## MgGeO3 (R-3), Mg migration by the vacancy mechanism, charge: 2, path: the easiest
ML-r2SCAN on a learned potential's paths results
barrier height for migration: 1.2 eV

## ZnCN2 (I-42d), Vac_Zn migration, ion charge: 2, path: the easiest
ML-r2SCAN on a learned potential's paths results
barrier height for migration: 0.6 eV